Machine-learning estimates, not calculations

formula  symmetry  case  theory  remark  result
wurtzite BeO  P63mc  N on O's site next to interstitial vanadium (V, which isn't a vacancy)  ML-HSE  shallow levels aren't counted  charge-state transition level (1+/2+) referenced to the VBM 3.45 eV
2H-molybdenum(IV) sulfide  P63/mmc, no. 194  N-Zr pair (N_S–Zr_Mo)  ML-predicted HSE  -  binding energy (E_F at midgap, isolated defects minus complex) -0.25 eV
diamond cubic silicon  -  Na-F pair (Na_Si–F_i)  estimated HSE  shallow levels aren't counted  charge-state transition level (1+/2+) referenced to the VBM 0 eV
wurtzite GaN  P63mc  Ca on Ga's site next to Y on Ga's site  estimated HSE  shallow levels aren't counted  charge-state transition level (1−/0) referenced to the VBM 0.55 eV
bixbyite yttrium(III) oxide  Ia-3, no. 206  Co interstitial migration, q=+3  ML-r²SCAN  -  migration barrier 1.56 eV
β-gallia  C2/m, no. 12  Sb-Sr pair (Sb_Ga–Sr_Ga)  surrogate HSE  -  binding energy ((Sb_Ga–Sr_Ga)^1- from Sb_Ga^0 + Sr_Ga^1-, isolated defects minus complex) 0.15 eV
h-BN  P63/mmc  La on B's site next to Si on B's site  surrogate HSE  -  binding energy ((La_B–Si_B)^1+ from La_B^0 + Si_B^1+, isolated defects minus complex) 0.62 eV
periclase (magnesia)  -  Sr-Y pair (Sr_Mg–Y_Mg)  ML-HSE  shallow levels aren't counted  charge-state transition level (1−/0) referenced to the VBM 6.39 eV
zinc-blende gallium antimonide  F-43m, no. 216  Al-C pair (Al_Ga–C_Sb)  ML-predicted HSE  -  binding energy (E_F at the CBM, isolated defects minus complex) 0.12 eV
rutile titania  -  F-N pair (F_i–N_i)  estimated HSE  shallow levels aren't counted  charge-state transition level (3+/4+) referenced to the VBM 0.38 eV
monoclinic zirconium oxide  P21/c, no. 14  Te-Li pair (Te_O–Li_i)  surrogate HSE  -  binding energy (neutral pair from neutral constituents, isolated defects minus complex) 0.45 eV
zinc-blende boron arsenide  -  N-P pair (N_As–P_As)  ML-HSE  -  binding energy (E_F at midgap, isolated defects minus complex) 0.11 eV